Machine-learning estimates, not calculations

formula  symmetry  system  functional  migration barrier [eV]
3C-SiC  F4̄3m  diffusion of Si-site Cl via Si vacancies, q = +1  ML-DFT-HSE06  5.83
Mo  -  diffusion of Mo-site Se via Mo vacancies  ML-estimated DFT-r2SCAN  1.58
rhombohedral YOF  R3̄m  diffusion of Y-site W via Y vacancies, q = -2  ML-predicted DFT-r2SCAN  3.46
InGaZnO4  P2/m  Y migration by the interstitial mechanism, ordered crystalline, charge +3  ML-estimated DFT-r2SCAN  1.52
AlN  -  migration of the Co interstitial, q = +2  ML-DFT-r2SCAN  1.62
ordered zinc-blende InGaAs₂  P4̄m2  migration of the Ti interstitial, q = +4  surrogate DFT-r2SCAN  1.54
GaAs  F-43m  S migration by the interstitial mechanism, zinc-blende, charge +1  estimated DFT-HSE06  1.03
ZnTe  F-43m  C migration by the vacancy mechanism, zinc-blende, on Te's site, paired with a vacancy of Te, charge -1  surrogate DFT-HSE06  2.04
θ-Al₂O₃  C2/m  diffusion of O-site I via O vacancies, q = +3  ML-estimated DFT-r2SCAN  3.19
rock-salt TaC  Fm3̄m  diffusion of C-site Cr via C vacancies  ML-DFT-r2SCAN  4.35
MgO  -  diffusion of Mg-site Sr via Mg vacancies, q = -2  ML-predicted DFT-r2SCAN  2.43
rutile TiO₂  P4₂/mnm  diffusion of Ti-site Fe via Ti vacancies, q = -4  ML-DFT-r2SCAN  1.94